| compound | space group | system | method | energy required to interchange two atoms on nearby lattice sites [eV] |
|---|---|---|---|---|
| Sr₃MnO₅ | P4/nmm, tetragonal | Mn and Sr on each other's sites, charge: 0 | ML-r²SCAN+U | 4.7 |
| Sr₂CuFeO₃S | P4/nmm, tetragonal | Cu and Fe on each other's sites, charge: 0 | ML-DFT-r2SCAN | 2.3 |
| Y₆Ge₄O₁₇ | P2/c, monoclinic | Ge and Y on each other's sites, charge: 0 | ML-DFT-r2SCAN | 3.0 |
| MgZr₃P₄ | Pm3̄m, cubic | Mg and Zr on each other's sites, charge: 0 | ML-DFT-r2SCAN | 0.1 |
| Ba5Ti2N6 | C2/m | Ba and Ti on each other's sites, charge: 0 | ML-DFT-r2SCAN | 3.2 |
| Pu₂Ga | P6₃/mmc, hexagonal | Ga and Pu on each other's sites, charge: 0 | ML-DFT-r2SCAN | 1.7 |
| ThSnPo | I4/mmm, tetragonal | Th and Po on each other's sites, charge: 0 | ML-DFT-r2SCAN | 3.6 |
| nitinol | Pm3̄m, cubic | Ni and Ti on each other's sites, charge: 0 | ML-DFT-r2SCAN | 1.2 |
| CaAlAsP₃ | P4/nmm, tetragonal | As and Ca on each other's sites, charge: 0 | ML-r²SCAN+rVV10 | 2.3 |
| Mg₂Ni₂₁B₆ | Fm3̄m, cubic | B and Ni on each other's sites, charge: 0 | ML-DFT-r2SCAN | 2.1 |
| CoRhGaAl | F4̄3m, cubic | Rh and Co on each other's sites, charge: 0 | ML-DFT-r2SCAN | 0.2 |
| Y₅AgAl₄ | P4/mmm, tetragonal | Al and Ag on each other's sites, charge: 0 | ML-DFT-r2SCAN | 0.2 |
| Cr9Se2 | Cmc21 | Cr and Se on each other's sites, charge: 0 | ML-DFT-r2SCAN | 1.8 |
| LuYO₃ | P4₃2₁2, tetragonal | Lu and Y on each other's sites, charge: 0 | ML-DFT-r2SCAN | 0.0 |
| Mn₃Ge | Pm3̄m, cubic | Mn and Ge on each other's sites, charge: 0 | ML-DFT-r2SCAN | 1.4 |
| magnesium tungstate | Cmmm, orthorhombic | W and Mg on each other's sites, charge: 0 | ML-DFT-r2SCAN | 2.5 |